Estimates for ideal, clean interfaces

Calculations on a film of Pt (110) (Fm-3m) on PbSe (111) (Fm-3m) with surrogate r2SCAN+rVV10 (remark: this method failed a lab check: work of separation) yield a W_sep of 1.7 J m-2.
With surrogate r2SCAN+rVV10, we obtain for a film of SrBr2 (001) (P4/n) on CsAu (100) (Pm-3m) a W_sep of 0.5 J m-2.
With surrogate r2SCAN+rVV10, we obtain for a film of Ti3AlC2 (0001) (P63/mmc) on LaZn5 (0001) (P6/mmm) a W_sep of 3.9 J m-2.
With surrogate r2SCAN+rVV10, we obtain for Pnnm PtGe2(110) on Fm-3m PaN(100) a W_sep of 2 J m-2.
With surrogate r2SCAN+rVV10, we obtain for a film of MgPd (110) (Pm-3m) on Pt2Ge3 (100) (Pnma) a W_sep of 2.3 J m-2.
With surrogate r2SCAN+rVV10, we obtain for a film of LaH2 (111) (Fm-3m) on YFeO3 (110) (Pnma) (remark: this method failed a lab check: work of separation) a W_sep of 1.7 J m-2.
With surrogate r2SCAN+rVV10, we obtain for a film of LaPt2 (110) (Fd-3m) on V2AlC (0001) (P63/mmc) a W_sep of 3.8 J m-2.
With surrogate r2SCAN+rVV10, we obtain for Pm-3m RuAl(100) on I4/mmm Hf3Te2(001) a W_sep of 2 J m-2.
With surrogate r2SCAN+rVV10, we obtain for a film of CoPt (100) (P4/mmm) on HfS3 (001) (P21/m) (remark: this method failed a lab check: work of separation) a W_sep of 2.2 J m-2.
Calculations on P6/mmm VB2(10-11) on Immm Nb3B4(101) with surrogate r2SCAN+rVV10 yield a W_sep of 3.7 J m-2.
With surrogate r2SCAN+rVV10, we obtain for a film of ZrSiS (001) (P4/nmm) on GeAsSe (001) (Pnna) (remark: this method failed a lab check: work of separation) a W_sep of 0.4 J m-2.
Calculations on Pnma MoO3(100) on P-4m2 Si3Ge(112) [diamond structure (110)] with surrogate r2SCAN+rVV10 yield a W_sep of 1.7 J m-2.
Calculations on Bi (0001) deposited on MgWO4 (−111) with surrogate r2SCAN+rVV10 (remark: this method failed a lab check: a work of adhesion's change between two substrates) yield a W_sep of 0.3 J m-2.
Calculations on Fm-3m Rh(100) on Pm-3m SmRh(111) with surrogate r2SCAN+rVV10 yield a W_sep of 4 J m-2.
With surrogate r2SCAN+rVV10, we obtain for P-31m Ta2N(10-10) on I4/mcm W5Si3(101) a W_sep of 5 J m-2.
Calculations on a film of W2C (111) (Pbcn) on RhSi (110) (P213) with surrogate r2SCAN+rVV10 yield a W_sep of 3.8 J m-2.
Calculations on a film of TiAlN2 (001) (P4/mmm) [rock salt (100)] on VB2 (10-12) (P6/mmm) with surrogate r2SCAN+rVV10 yield a W_sep of 4.2 J m-2.
Calculations on a film of BaNbO3 (110) (Pm-3m) on YGe (111) (Cmcm) with surrogate r2SCAN+rVV10 yield a W_sep of 1.5 J m-2.
Calculations on a film of K3Sb (10-11) (P63/mmc) on MoTe2 (0001) (P63/mmc) with surrogate r2SCAN+rVV10 yield a W_sep of 0.3 J m-2.
Calculations on a film of Ga2Se3 (010) (Cc) on CuBr (110) (F-43m) with surrogate r2SCAN+rVV10 yield a W_sep of 0.8 J m-2.
Calculations on a film of YGe3 (010) (Cmcm) on ThNi2 (10-11) (P6/mmm) with surrogate r2SCAN+rVV10 yield a W_sep of 3 J m-2.
With surrogate r2SCAN+rVV10, we obtain for a film of Nb3Pt (100) (Pm-3n) on Sr3GeO (010) (Pnma) (remark: this method failed a lab check: work of separation) a W_sep of 2 J m-2.
With surrogate r2SCAN+rVV10, we obtain for NiAl (110) deposited on TaB (101) (remark: this method has passed no lab check, and failed one on pairs that react) a W_sep of 3.5 J m-2.
Calculations on a film of Ni3P (110) (I-4) on Ni5Ge3 (100) (C2) with surrogate r2SCAN+rVV10 yield a W_sep of 3.1 J m-2.